Surrogate-model predictions for real and hypothetical materials.

We ran ML-r²SCAN on Al1 Nb1 Zr1 (space group P4/nmm, no. 129) and found that its ε″(633 nm) is 21.

When Sn(100)/B-terminated MgB2(0001) is calculated with ML-r2SCAN+rVV10 (remark: this method failed a lab check), the wetting angle is 1 degrees.

We ran ML-r²SCAN on H8 O8 Pt1 Sr2 (space group P2_1/c, no. 14) and found that its bulk modulus B is 57 GPa.

When SrMnV3O7 (space group Pm-3m) is calculated with ML-r2SCAN+U, the R(633 nm) is 12 %.

When Ca5 F1 Fe7 Mn2 (space group P-3m1, no. 164) is calculated with ML-r²SCAN, the ħω_p,min is 1.2 eV.

When Ga1 O4 Sb1 (space group Cmcm, no. 63) is calculated with ML-r2SCAN shifted to the HSE06 gap, the estimated excess of the optical onset over the energy gap is 0.69 eV.

When Fe4 Nb3 O16 V1 (space group P-1, no. 2) is calculated with ML-r2SCAN+U, the tensile modulus is 171 GPa.

We ran ML-r2SCAN+U and HSE06 on Ba1 Mn2 O14 Si4 Sr2 (space group C2, no. 5) and found that its C66 is 49 GPa.